Estimates, from a fitted model

# ML-estimated energy of formation [eV per atom]; ML-estimated Young's modulus [GPa]; ML-estimated rigidity [GPa]; ML-estimated thermal conductivity k [W/mK]
HoBrO = -3.29, 69, 28.4, 3.44
FeAlNi2 (Fm-3m) = -0.35, 145, 56, 55
Gd4BBr3O2 = -2.36, 68, 27.4, 1.44
CsPO3 = -2.58, 29.8, 12.2, 1.53
Na3SI0.94Br0.06 = -1.34, 32.0, 13.0, 1.33
SrH7C2AsO8 = -1.30, 34.8, 13.5, 1.11
Ca7C3 = -0.17, 40.0, 16.4, 8.3
H4BrClO4 = -0.32, 16.2, 6.2, 1.00
Y3Al5S12 = -1.75, 96, 38.0, 2.65
ZrMg = -0.04, 80, 31.6, 26.0
Fe(SH)2 = -0.36, 40.5, 15.8, 3.55
NaH3F4 = -2.04, 21.2, 8.4, 2.72
HfAl1.4Zn1.6 (Pm-3m) = -0.45, 183, 75, 46.9
TbAs3 = -0.80, 99, 39.8, 6.8
BaAl2Si3K6O13 (Cc) = -2.90, 77, 30.4, 1.31
Co2Cl2O (Fddd) = -1.12, 46.2, 17.9, 3.08
InOs = 0.17, 196, 75, 21.1
Co2HgS4 = -0.45, 103, 39.3, 3.04
DyOs2 = -0.28, 209, 77, 10.4
YAg2 = -0.29, 91, 33.5, 61
Ti5Co3 = -0.31, 171, 64, 19.9
TcI4 = -0.24, 19.8, 7.8, 0.97
Ta1.4Pt0.6 = -0.42, 277, 102, 8.4
Mg2SiH2O5 = -2.59, 110, 44.0, 6.3
Os5Ge3 = 0.02, 245, 91, 7.3
Ba2Zr5Hg4O16 = -2.76, 152, 60, 1.79
Ni3Te4 = -0.25, 80, 29.3, 18.6
anti-Th3P4-type Gd4Bi3 = -0.97, 74, 29.3, 1.42
LaTe13 = -0.24, 40.0, 15.1, 2.97
F6Cs2Ni = -2.35, 18.5, 7.1, 1.02
ScRhO3 = -2.42, 230, 88, 7.8
Co2Pt = -0.10, 234, 89, 80